Within ML-r2SCAN meta-GGA, MgCoIrAl (F4̄3m) is found to have a bulk modulus B of 154 GPa.
the CdₓMg₁₋ₓS (x = 0.0625)–GaAs₁₋ₓSbₓ (x = 0.9375) heterointerface, (001) orientation, at the in-plane lattice constant of InAs₀.₅P₀.₅ was studied in ML-HSE06 + spin-orbit coupling (remark: this method failed a lab check), where its valence band step from GaAs₀.₀₆₂₅Sb₀.₉₃₇₅ to Cd₀.₀₆₂₅Mg₀.₉₃₇₅S equals -2.4 eV.